1. Cr5NbN6 (C2/m): ML-r2SCAN meta-GGA shear modulus 172 GPa
2. MnV4Ag3Pt3Au2 (Cmcm, #63): ML-r2SCAN meta-GGA plasma frequency 2.97 eV